Mo2N on GaN(0001)
functional: ML-r2SCAN with HSE06 band edges
remark: this method failed a lab check
Schottky barrier to the conduction band: 1.02 eV

CaZn2O3 (Pmn21, orthorhombic)
functional: ML-r2SCAN
ion-clamped dielectric constant: 3.84

Pb2CaO3 (Cmc21), (110) surface
functional: ML-r2SCAN
VBM depth below vacuum: 4.83 eV

K3CdSnHgTe5 (Cc, monoclinic)
functional: ML-r2SCAN and r2SCAN+rVV10
ion-clamped dielectric constant: 6.86

a-Al22.1Si18.8O35.4N23.6
functional: ML-r2SCAN
remark: a learned potential made the glass
predicted electronic band gap taking tail states into account: 3.34 eV

CaCO3(10-14) (R-3c)/LaBO3(100) (Pnma), lattice match 2
functional: ML-r2SCAN+rVV10
remark: this method failed a lab check
W_sep: 1.29 J m-2

LaInBr6(112) surface (P4122, tetragonal)
functional: ML-r2SCAN
VBM depth below vacuum: 7.29 eV

crystalline Hf3MoC4 on amorphous ZrO2
functional: ML-r2SCAN
remark: a learned potential made the glass
work of separation with slabs frozen at the interface geometry: 2.22 J m-2